ML estimates

ML-r²SCAN gives AuVCo (space group Imma) a plasma frequency of 2.92 eV.
ML-r²SCAN predicts that Pt₇Zn (space group Fm3̄m) has a plasma frequency of 6.59 eV.